Calculated results with some random noise added

approximate r2SCAN predicts that Fe interstitial migration in θ-aluminum oxide (triply positive, unpaired electrons: 5) has an E_m along [0 1 0] of 0.86 eV.

approximate r2SCAN predicts that Zr interstitial migration in anatase titania (net charge +4) has an energy barrier for three-dimensional migration of 2.1 eV.